To the reader: each result here is what a machine-learned model estimates the named functional would give, not a calculation or measurement. Some random noise has been added.

The ML-estimated HSE functional places the binding energy Eb for neutral defects (energy cost of separating the pair) for Ru in an interstitial position adjacent to a Si-on-W substitution in tungstenite (WS2) (P63/mmc) at 2.50 eV.
For the TiN(001)/Mo$_{5}$Si$_{3}$(101) (W5Si3 type) stack with a sheet density of 1.3e15 B atoms per cm² between the layers (remark: this method has passed no lab check, and failed one on pairs that react), we find the ML-estimated r²SCAN+rVV10 separation energy per unit area (after relaxation, impurity kept on the side that minimizes the energy) to be 1.9 J m⁻².
For a single Fe interstitial at the Au/SiGe(001) interface (remark: an idealized interface), the segregation energy (best interface site versus semiconductor bulk, negative values favour pile-up) expected from ML-estimated r²SCAN is -1.1 eV.
For the complex formed when F at an interstitial site joins the vacancy-centred SeV cluster in diamond-cubic Ge (Fd-3m) (remark: all defects neutral), the interstitial trapping energy expected from ML-estimated HSE is 2.10 eV.
Based on ML-estimated HSE, the binding energy (neutral defects, energy cost of separating the pair) for a Li_{i}-Si_{W} pair in 2H-tungsten(IV) sulfide (P6_3/mmc, No. 194) is estimated at 0.89 eV.
Note on interstitial Cl next to interstitial Sc in wurtzite GaN (P63mc): binding energy (neutral pair from neutral constituents, positive means attraction) with ML-estimated HSE is 3.39 eV.
For C on Al's site next to interstitial Cl in zinc-blende AlAs (F-43m), ML-estimated HSE gives the binding energy (positive if they attract) (between neutral defects) as about 2.0 eV.
In the case of the Mg-Zn pair (MgGe–ZnGe) in germanium (Ge), the E_bind for neutral defects (energy cost of separating the pair) from ML-estimated HSE is about 0.81 eV.
Within ML-estimated HSE, the pairing energy (energy released on pairing) for neutral pair from neutral constituents for the Li_B-N_i complex in c-boron nitride comes to 2.0 eV.
Checked the ML-estimated HSE pair binding strength (energy by which the neutral pair lies below its separate neutral constituents) for Na at a site normally held by Mo in the first coordination shell of H at a site normally held by S in ML MoS$_{2}$ and got 1.41 eV.
The segregation energy (minimum dopant energy over interface sites minus its energy within the semiconductor) that ML-estimated r²SCAN assigns to Te occupying one Si site at an interface site in the Ir$_{2}$Si/Si(110) stack (remark: an idealized interface) is -2.5 eV.
As for Pt on Ge's site next to Ru on Si's site in zinc-blende SiGe (F-43m, an ordered alloy), the binding energy Eb (positive means attraction) for neutral pair from neutral constituents with ML-estimated HSE comes out at 0.31 eV.
Within the ML-estimated r²SCAN+rVV10 approximation, the relaxed work of separation for an overlayer of Ru(0001) on CaF$_{2}$(111) (fluorite type) with a sheet density of 1.3e15 Al atoms per cm² at the buried interface (remark: this method failed a lab check: a work of adhesion's change between two substrates) takes the value 0.66 J m⁻².
ML-estimated r²SCAN | a single Ag interstitial at the boundary between Ge(110) and a film of EuSi$_{2}$ (remark: an idealized interface) | segregation energy (energy change on moving the dopant from inside the semiconductor to its most stable interface site) | -2.22 eV
In this work, the E_bind (neutral defects, > 0 is attractive) for the Se-B pair (Se_Ge–B_Si) in zinc-blende GeSi (ordered alloy structure) at the ML-estimated HSE level is 1.4 eV.
